# Values estimated by a neural network (not first-principles results)

Crystal	Space group	Case	Theory	Remark	Transition level above valence band (+1/0) [eV]
In3AsN2	Cc	P substituting for N	ML-DD-RSH-CAM	further charges may be stable	0.0